ML estimates for known or invented materials

an ML model of the study of a defect (r2SCAN, against HSE06's band edges) gives the hydrogen interstitial (H_i) in Ba2Ta2O7 [No. 227] (remark: further charges may be stable) an E_form (mid-gap Fermi level, growth conditions favoring the defect) of 0.0 eV.